These calculated values have been blurred a little, so none is exact

The V_O defect and Li at a site normally held by Be on neighbouring sites in wurtzite BeO was studied in approximate HSE06, where its association energy for Li_Be(-1) + v_O(+1) → Li_Be–v_O(0) equals 0.76 eV.

Within approximate HSE06, substitutional magnesium on the aluminum sublattice paired with silicon on the aluminum site in θ-Al2O3 in C2/m is found to have an equilibrium binding energy at the valence band's top of 0.23 eV.

Within approximate HSE06, the In_Si-Sn_Si complex in silicon (remark: at or just beyond a band edge in HSE06) is found to have a +1/0 ionization level above the VBM of -0.15 eV.

Within approximate HSE06, one N atom in place of a host O atom and one W atom in place of a host In atom side by side in InGaZnO4 in P2/m (an ordered alloy) is found to have a neutral complex dissociation energy of 1.79 eV.

Si substituting for Hf in monoclinic HfO2 was studied in approximate HSE06, where its +1/0 ionization level above the VBM equals 0.83 eV.

The 1NN complex of one Ge atom in place of a host Ga atom with the Hf_Ga substitutional defect in beta-Ga2O3 in C2/m was studied in approximate HSE06, where its binding energy for E_F pinned at the conduction band's bottom equals -0.58 eV.

Within approximate HSE06, a H atom at an interstitial site beside Y on the Zr site in Hf0.5Zr0.5O2 in hafnia's polar orthorhombic form, with Hf and Zr in alternate (001) planes is found to have a binding energy associated with Y_Zr(0) + H_i(+1) → Y_Zr–H_i(+1) of -0.1 eV.

Within approximate HSE06, a single Ti atom replacing Si with one Si atom in place of a host C atom as its nearest neighbour in 4H-SiC is found to have a thermodynamic +3/+1 level above the valence band of 0.2 eV.

A single C atom replacing B immediately neighbouring a single C atom replacing N in bulk hexagonal BN was studied in approximate HSE06, where its transition level above valence band (0/-1) equals 5.34 eV.

Within approximate HSE06, C on S's site next to Nb on W's site in bulk 2H-WS2 is found to have a charge-neutral pair binding energy of -0.62 eV.

Within approximate r2SCAN, the 0 state of the interstitial Zn atom in tetragonal ZrO2 (remark: The r2SCAN search in the smaller supercell gave a path whose top lies 0.3 eV above this path's highest saddle in that same cell; With this defect the whole of the smaller supercell can distort from the tetragonal structure, and fall in r2SCAN by 1.5 eV; The lowest form's or the saddle's largest moves, in the smaller cell and then in HSE06, add up to over 0.8 Å, so HSE06's value is less sure) is found to have a migration barrier (within the (0 0 1) plane) of 1.55 eV.

Li on the Zn sublattice in the first coordination shell of Li substituting for Zn in wurtzite ZnO in P63mc was studied in approximate HSE06 (remark: Li_Zn probably holds its hole too weakly here), where its binding energy of the -2 complex equals -0.62 eV.

A single Be atom replacing Ga and Mg substituting for Ga on neighbouring sites in wurtzite GaN in P63mc was studied in approximate HSE06, where its reaction energy gain for Be_Ga(0) + Mg_Ga(-1) → Be_Ga–Mg_Ga(-1) equals -0.53 eV.

Within approximate HSE06, substitutional nitrogen on the oxygen sublattice next to a vacancy on the oxygen site in orthorhombic Si2N2O is found to have a +1/0 thermodynamic level (from VBM) of 1.55 eV.

Within approximate r2SCAN, N_int in Au (fcc) is found to have a migration enthalpy (in all three dimensions) of 0.88 eV.

The 1NN complex of O at an interstitial site with a single Ge atom replacing Si in β-Si3N4 was studied in approximate HSE06 (remark: the host may rearrange around Ge_Si–O_i(-2); the host may rearrange around O_i(-2)), where its binding energy (positive if they attract) (Ge_Si(0) + O_i(-2) → Ge_Si–O_i(-2)) equals 0.34 eV.

Within approximate HSE06, a Ge vacancy in rutile GeO2 (remark: v_Ge(-4) may not be converged; v_Ge can rearrange into a lower defect) is found to have a transition level above valence band (-3/-4) of 2.03 eV.

Within approximate HSE06, interstitial hydrogen beside a missing boron atom in zinc-blende BAs is found to have a transition level above valence band (-1/-2) of 0.42 eV.

Within approximate HSE06, Ge at a site normally held by Si paired with an interstitial Li atom at nearest-neighbour distance in α-quartz SiO2 in P3221 (remark: the host may rearrange around Li_i(-1)) is found to have a pair binding energy (Ge_Si(0) + Li_i(-1) → Ge_Si–Li_i(-1)) of 3.32 eV.

A complex of Zr substituting for Y and an O interstitial in bixbyite Y2O3 was studied in approximate HSE06, where its +2/+1 level relative to the VBM equals 0.97 eV.

Interstitial Ti [+2] in hexagonal La2O3 (unpaired electrons: 2) was studied in approximate r2SCAN (remark: The lowest form's or the saddle's largest moves, in the smaller cell and then in HSE06, add up to over 0.8 Å, so HSE06's value is less sure), where its activation energy for migration (within the (0 0 1) plane) equals 1.51 eV.

Within approximate HSE06, P occupying one Te site paired with a single Te vacancy at nearest-neighbour distance in zinc-blende ZnTe (remark: the host may rearrange around P_Te–v_Te(-1); P_Te–v_Te can rearrange into a lower defect; v_Te can rearrange into a lower defect) is found to have a Fermi-level-dependent binding energy at the conduction band's bottom of 0.36 eV.

Si on Ga's site next to Te on As's site in zinc-blende GaAs was studied in approximate HSE06, where its +2/0 level, VBM-referenced equals 1.34 eV.

A single Mg atom replacing C adjacent to substitutional Si on the C site in diamond (C) was studied in approximate HSE06, where its charge-neutral pair binding energy equals 2.37 eV.